Task: estimate the ML-r2SCAN+rVV10 result for amorphous In<sub>0.69</sub>La<sub>0.17</sub>Y<sub>0.14</sub>O<sub>x</sub> (remark: a learned potential made the glass).
Answer: energy of formation from the elements -2.40 eV atom⁻¹